Compound  Theory  Remark  Schottky barrier Φn [eV]
Pd(100)/WSSe monolayer (Se side down) junction  ML-r2SCAN+rVV10 with HSE06 band edges  this method failed a lab check  1.25
monolayer ZrS2 on Sn(101)  ML-r2SCAN+rVV10 with HSE06 band edges  this method failed a lab check  0.32
monolayer ZrS3 on Rh(100)  ML-r2SCAN+rVV10 with HSE06 band edges  this method failed a lab check  0.31
Pd(100)/WSi₂N₄ monolayer junction  ML-r2SCAN+rVV10 with HSE06 band edges  this method failed a lab check  1.08